Machine-learning estimates, not calculations

ML-estimated HSE06 gives Sc on C's site next to vanadium (V, which isn't a vacancy) on C's site in C (Fd-3m) (remark: shallow levels aren't counted) a trap level E$_{t}$ − E$_{v}$ (-/2-) of 5.16 eV.
estimated HSE06 gives a defect pair of W-site K and W-site Mg in 2H-WS$_{2}$ (remark: shallow levels aren't counted) a trap level E$_{t}$ − E$_{v}$ (-/2-) of 0.85 eV.
ML-predicted r2SCAN gives vacancy-mediated F diffusion on the Si sublattice in cubic CoSi$_{2}$ (Fm$\bar{3}$m, No. 225) (fluorite-type) a migration barrier of 2.07 eV.
ML-HSE06 gives a defect pair of Ga-site C and Ni in an interstitial position in beta-Ga$_{2}$O$_{3}$ (remark: shallow levels aren't counted) a trap level E$_{t}$ − E$_{v}$ (3+/2+) of 2.13 eV.
estimated HSE06 predicts that Ba on Ga's site next to Mg on Ga's site in zinc-blende GaP (F-43m) (remark: shallow levels aren't counted) has a trap level E$_{t}$ − E$_{v}$ (+/0) of 0 eV.
estimated HSE06 gives As on N's site next to interstitial Na in β-Si3N4 (P63/m) a binding energy (($\mathrm{As_{N}}$-$\mathrm{Na_{i}}$)$^{•}$ formed from $\mathrm{As_{N}}^{×}$ + $\mathrm{Na_{i}}^{•}$, energy cost of separating the pair) of 0.26 eV.
ML-predicted HSE06 gives a defect pair of Ce-site Mg and Ce-site Mg in ceria (CeO$_{2}$) (Fm$\bar{3}$m, No. 225) (remark: shallow levels aren't counted) a trap level E$_{t}$ − E$_{v}$ (0/-) of 1.26 eV.
estimated HSE06 gives a defect pair of Al-site Ga and Al-site La in AlN a binding energy (E$_{F}$ at the CBM, energy cost of separating the pair) of 0.02 eV.
surrogate HSE06 predicts that a defect pair of As-site F and Co in an interstitial position in GaAs has a binding energy (($\mathrm{F_{As}}$-$\mathrm{Co_{i}}$)$^{•}$ formed from $\mathrm{F_{As}}^{×}$ + $\mathrm{Co_{i}}^{•}$, energy cost of separating the pair) of 0.68 eV.
estimated HSE06 predicts that a defect pair of O-site I and K in an interstitial position in quartz (SiO$_{2}$) (P3$_{2}$21, No. 154) has a binding energy (($\mathrm{I_{O}}$-$\mathrm{K_{i}}$)$^{•••}$ formed from $\mathrm{I_{O}}^{••}$ + $\mathrm{K_{i}}^{•}$, energy cost of separating the pair) of -1.12 eV.
estimated HSE06 predicts that Ga on Ge's site next to interstitial Li in α-quartz GeO2 (P3121) has a binding energy (neutral pair from neutral constituents, energy cost of separating the pair) of 5.18 eV.
estimated HSE06 predicts that a defect pair of Zn-site Ga and Zn-site Hf in ZnO has a binding energy (($\mathrm{Ga_{Zn}}$-$\mathrm{Hf_{Zn}}$)$^{•••}$ formed from $\mathrm{Ga_{Zn}}^{•}$ + $\mathrm{Hf_{Zn}}^{••}$, energy cost of separating the pair) of -0.87 eV.
surrogate HSE06 gives a defect pair of Y-site Al and Y-site As in bixbyite Y$_{2}$O$_{3}$ a binding energy (($\mathrm{Al_{Y}}$-$\mathrm{As_{Y}}$)′′′′ formed from $\mathrm{Al_{Y}}$′ + $\mathrm{As_{Y}}$′′′, energy cost of separating the pair) of 0.6 eV.
ML-r2SCAN predicts that vacancy-mediated Br diffusion on the Ta sublattice in cubic TaC (Fm$\bar{3}$m, No. 225) (rock-salt) has a migration barrier of 4.64 eV.
ML-HSE06 gives a defect pair of C-site Be and Si-site Ge in 4H-SiC a binding energy (($\mathrm{Be_{C}}$-$\mathrm{Ge_{Si}}$)$^{×}$ formed from $\mathrm{Be_{C}}^{×}$ + $\mathrm{Ge_{Si}}^{×}$, energy cost of separating the pair) of 0.45 eV.
ML-estimated r2SCAN predicts that vacancy-mediated Te diffusion on the O sublattice in orthorhombic HfO$_{2}$ (Pca2$_{1}$, No. 29) (polar orthorhombic, neutral) has a migration barrier of 3.13 eV.
ML-HSE06 gives a defect pair of W-site Al and W-site Zr in 2H-WSe$_{2}$ (remark: shallow levels aren't counted) a trap level E$_{t}$ − E$_{v}$ (3-/4-) of 1.44 eV.
ML-HSE06 predicts that Ba on Ti's site next to F on O's site in anatase TiO2 (I41/amd) has a binding energy (neutral pair from neutral constituents, energy cost of separating the pair) of 2.53 eV.
ML-HSE06 gives Mo on Zr's site next to Y on Zr's site in ZrSiO4 (I41/amd) (remark: shallow levels aren't counted) a trap level E$_{t}$ − E$_{v}$ (0/-) of 3.81 eV.
ML-r2SCAN gives Te hopping between interstitial positions in monoclinic InGaZnO$_{4}$ (P2/m, No. 10) (ordered crystalline, +4 charge state) a migration barrier of 1.96 eV.
ML-HSE06 predicts that Nb on La's site next to Ti on La's site in hexagonal La2O3 (P-3m1) has a binding energy (($\mathrm{Nb_{La}}$-$\mathrm{Ti_{La}}$)$^{•}$ formed from $\mathrm{Nb_{La}}^{•}$ + $\mathrm{Ti_{La}}^{×}$, energy cost of separating the pair) of 0.38 eV.
ML-estimated HSE06 predicts that Be on In's site next to interstitial Fe in CuAu-I ordered InGaAs2 (P-4m2) (an ordered alloy) has a binding energy (($\mathrm{Be_{In}}$-$\mathrm{Fe_{i}}$)$^{×}$ formed from $\mathrm{Be_{In}}$′ + $\mathrm{Fe_{i}}^{•}$, energy cost of separating the pair) of 0.57 eV.
ML-estimated HSE06 gives a defect pair of Be in an interstitial position and a N self-interstitial in GaN a binding energy (($\mathrm{Be_{i}}$-$\mathrm{N_{i}}$)$^{•••}$ formed from $\mathrm{Be_{i}}^{••}$ + $\mathrm{N_{i}}^{•}$, energy cost of separating the pair) of -0.85 eV.
ML-HSE06 predicts that Sr on Hf's site next to interstitial Be in HfZrO4 (Pc) (an ordered alloy) (remark: shallow levels aren't counted) has a trap level E$_{t}$ − E$_{v}$ (2-/4-) of 5.52 eV.